# Estimates from a network trained on simulations for possibly hypothetical materials (not calculations)

- MgFe2B4 (Immm, #71): ML-r2SCAN meta-GGA product of bulk resistivity and mean free path (ρ_0λ) along the optimal axis 17.3 ×10⁻¹⁶ Ω m²
- Zn3BeSe4 (I-42m), interstitial Se: ML-HSE06 hybrid DFT (remark: further charges may be stable) donor ionization energy (+/0) 2.51 eV
- Ba2Nb2C (P42nm, #102): ML-r2SCAN meta-GGA absorption cross section per particle volume (C_abs/V) for a small sphere immersed in water, 700 to 1350 nm 7.65 μm²/μm³
- Pr2VFeIrN2O14 (P21/m): ML-r2SCAN meta-GGA Fröhlich polaron constant α of conduction electrons 7.8
- MnGeVO (Pmm2, #25): ML-r2SCAN+rVV10 largest magnetic moment from the spin density integrated over an atomic sphere 3.51 Bohr magnetons
- InBi2Te (P4/mmm): ML-r2SCAN+rVV10 compressional wave velocity 2.90 km s⁻¹
- C19H15F3Ta2 (P-1, #2): ML-r2SCAN+rVV10 energy separation ΔE to the next valence band 0.057 eV
- LiCdAsO4 (Pna21): ML-r2SCAN meta-GGA single-crystal elastic constant C33 121 GPa
- Ca2Sn2O5 (P2/c, #13): ML-r2SCAN+rVV10 mass density 5.07 g cm⁻³
- PrGaC (C2/m): ML-r2SCAN meta-GGA absorptive part of the interband relative permittivity at 1.5 eV 19.3
- BaBe(PO4)F (P-1, #2): ML-HSE06 hybrid DFT estimated smallest valence-to-conduction band separation at the same k-point 8.17 eV
- KNb2Fe2Ag2O10 (P212121, #19): ML-r2SCAN+U energy separation to the next valence band of the same spin 0.000 eV